compound, functional, density [g/cm3]
glassy Ga18Ge25Si57, an ML model of a learned potential, 4.20
glassy Al0.57Si0.22La0.21O1.61, an ML model of a learned potential, 3.63
glassy Al0.44Si0.36Y0.2OxNy (N/(N+O) = 0.3), an ML model of a learned potential, 3.41
amorphous Al44La36As20 oxide, an ML model of a learned potential, 4.51